The (010) surface of BaAg5S4 (P-1) was studied in ML-r2SCAN+rVV10, where its E_surf equals 0.52 J/m2. Within ML-DFT-r2SCAN, AuInSiTe₄ (C2) (remark: without LO-TO splitting) is found to have a highest phonon wavenumber at q = 0 (without LO–TO splitting) of 373 cm^-1.